These calculated values have been blurred a little, so none is exact

With approximate hybrid DFT (HSE06), we obtain for a pair made of Zr-site Al and Hf-site Mg in ordered Hf₀.₅Zr₀.₅O₂ (Pc) (an ordered alloy) (remark: the host may rearrange around Al_Zr–Mg_Hf(0); the host may rearrange around Al_Zr–Mg_Hf(-1); Al_Zr–Mg_Hf can rearrange into a lower defect) a transition level below conduction band (0/-1) of 4.53 eV.

With approximate hybrid DFT (HSE06), we obtain for Hf on In's site next to Si on Ga's site in InGaZnO4 (P2/m) (an ordered alloy) a binding energy (positive if they attract) (between neutral defects) of -0.23 eV.

Calculations on a pair made of O-site F and O-site F in zircon-type HfO₄Si with approximate hybrid DFT (HSE06) (remark: F_O–F_O(0) has rearranged away from the named sites; the host may rearrange around F_O–F_O(0); the host may rearrange around F_O(-1)) yield a binding energy (positive if they attract) (F_O(-1) + F_O(+1) → F_O–F_O(0)) of 1.09 eV.

With approximate hybrid DFT (HSE06), we obtain for a pair made of a Li interstitial and an O interstitial in Si-I a binding energy (positive if they attract) (Li_i(+1) + O_i(0) → Li_i–O_i(+1)) of 0.77 eV.

With approximate hybrid DFT (HSE06), we obtain for a pair made of N-site C and Al-site Ti in wurtzite AlN (P6₃mc) (remark: at or just beyond a band edge in HSE06) a transition level above valence band (-1/-2) of 5.79 eV.

Calculations on Ca interstitial migration in N₄Si₃ (P6₃/m) (β-phase, doubly positive) with approximate hybrid DFT (HSE06) yield a migration barrier (along [0 0 1]) of 0.27 eV.

Calculations on a pair made of Si-site Sc and Si-site vanadium in 4H-CSi with approximate hybrid DFT (HSE06) yield a transition level above valence band (+1/0) of 0.38 eV.

Calculations on a pair made of a Hf vacancy and a H interstitial in HfO₂ (Pca2₁) with approximate hybrid DFT (HSE06) (remark: v_Hf–H_i(-5) may not be converged; v_Hf(-4) may not be converged; v_Hf can rearrange into a lower defect) yield a binding energy (positive if they attract) (v_Hf(-4) + H_i(-1) → v_Hf–H_i(-5)) of 0.09 eV.

With approximate hybrid DFT (HSE06), we obtain for Ga on As's site next to Ga on As's site in zinc-blende GaAs (F-43m) a binding energy (positive if they attract) (Ga_As(-1) + Ga_As(0) → Ga_As–Ga_As(-1)) of 1.24 eV.

With approximate DFT (r2SCAN), we obtain for Fe interstitial migration in O₂Si (P3₂21) (α-quartz, singly positive, unpaired electrons: 3) a migration barrier (along [0 0 1]) of 0.32 eV.

Calculations on Al on Mg's site next to N on O's site in MgO (Fm-3m) with approximate hybrid DFT (HSE06) yield a binding energy (positive if they attract) (between neutral defects) of 5 eV.

Calculations on a pair made of Ga-site B and a Li interstitial in wurtzite GaN (P6₃mc) with approximate hybrid DFT (HSE06) yield a binding energy (positive if they attract) (between neutral defects) of 0.26 eV.

Calculations on a vacancy of Ga next to a vacancy of P in zinc-blende GaP (F-43m) with approximate hybrid DFT (HSE06) yield a transition level below conduction band (+2/+1) of 1.99 eV.

Calculations on a pair made of Te-site F and a Cd vacancy in cubic CdTe with approximate hybrid DFT (HSE06) yield a binding energy (positive if they attract) (between neutral defects) of 1.08 eV.

With approximate hybrid DFT (HSE06), we obtain for Al on Ti's site next to Y on Ti's site in anatase TiO2 (I41/amd) a binding energy (positive if they attract) (Al_Ti(-1) + Y_Ti(-1) → Al_Ti–Y_Ti(-2)) of -0.17 eV.

With approximate hybrid DFT (HSE06), we obtain for Cr interstitial migration in Se₂W (P6₃/mmc) (bulk 2H, singly positive, unpaired electrons: 5) a migration barrier (within the (0 0 1) plane) of 0.62 eV.

Calculations on Al on Sn's site next to N on O's site in rutile SnO2 (P42/mnm) with approximate hybrid DFT (HSE06) (remark: N_O(+5) can rearrange into a lower defect; N_O(+5) may not be converged; the host may rearrange around N_O(+5)) yield a binding energy (positive if they attract) (Fermi level at the valence band's top) of 3.84 eV.

With approximate hybrid DFT (HSE06), we obtain for a pair made of In-site Ga and a F interstitial in bixbyite In₂O₃ (Ia-3) (remark: Ga_In–F_i can rearrange into a lower defect; F_i can rearrange into a lower defect) a binding energy (positive if they attract) (between neutral defects) of 0.33 eV.

Calculations on Mo interstitial migration in LiO₃Ta (R3c) (rhombohedral, net charge +6) with approximate DFT (r2SCAN) (remark: In r2SCAN the search met a form with two or more host atoms on other elements' sites, 2.7 eV under the path's top; The lowest form's or the saddle's largest moves, in the smaller cell and then in HSE06, add up to over 0.8 Å, so HSE06's value is less sure) yield a migration barrier (within the (0 0 1) plane) of 3.93 eV.

Calculations on a pair made of an O vacancy and a H interstitial in bromellite (BeO) with approximate hybrid DFT (HSE06) yield a binding energy (positive if they attract) (v_O(-2) + H_i(-1) → v_O–H_i(-3)) of 0.52 eV.

Calculations on Ge migration by the interstitial mechanism in La2O3 (P-3m1) (hexagonal, charge 0) with approximate DFT (r2SCAN) (remark: The lowest form's or the saddle's largest moves, in the smaller cell and then in HSE06, add up to over 0.8 Å, so HSE06's value is less sure) yield a migration barrier (within the (0 0 1) plane) of 1.18 eV.

With approximate DFT (r2SCAN), we obtain for Cu interstitial migration in F₃Y (Pnma) (orthorhombic, singly positive) a migration barrier (along [0 1 0]) of 0.6 eV.

Calculations on Pd interstitial migration in Al₂O₃ (R-3c) (corundum, doubly positive, unpaired electrons: 2) with approximate hybrid DFT (HSE06) (remark: If the spin changes on the way, to 0 unpaired electrons, the barrier in r2SCAN could be as low as 2.42 eV; If the spin changes on the way, to 0 unpaired electrons, the barrier in HSE06 could be as low as 2.41 eV) yield a migration barrier (in all three dimensions) of 2.82 eV.

Calculations on Y on Ca's site next to interstitial H in CaF2 (Fm-3m) with approximate hybrid DFT (HSE06) (remark: the host may rearrange around Y_Ca–H_i(-1)) yield a binding energy (positive if they attract) (Y_Ca(0) + H_i(-1) → Y_Ca–H_i(-1)) of 0.71 eV.